Estimates, from a fitted model

Columns: ML-estimated highest zone-centre phonon frequency [cm⁻¹]; ML-estimated thermal conductivity [W/m·K]; ML-estimated bulk modulus [GPa]
Li$_2$H$_6$Pt$_{0.95}$Co$_{0.05}$O$_6$, 2420 2.05 54
NdCr3(AlO3)4, 800 4.46 227
HoNbO$_3$, 666 4.09 179
Sr$_2$CaRuO$_6$, 744 2.60 129
TiMn$_2$C$_{10}$Cl$_2$O$_{10}$, 1899 3.31 28.9
Y$_3$Hf$_6$Sn$_8$Pd$_4$, 222 7.7 107
Ba$_3$VCoO$_7$ (I4/mmm, #139), 807 1.26 82
CoH$_6$C$_3$N$_4$F$_2$, 3320 2.24 18.5